BCa2CoFeO6 [I4/mmm, no. 139] by ML-r2SCAN shifted to the HSE06 gap => estimated excess of the optical onset over the energy gap 0.570 eV
AsCs4Rb2Sb [P-6m2, no. 187] by ML-r2SCAN shifted to the HSE06 gap => estimated excess of the optical onset over the energy gap 0.402 eV
Sr2BiGa11O20 [Cm] by ML-r2SCAN shifted to the HSE06 gap => estimated excess of the optical onset over the energy gap 0.144 eV
Cr2O15Y6 [Ccc2, no. 37] by ML-r2SCAN shifted to the HSE06 gap => estimated excess of the optical onset over the energy gap 0.083 eV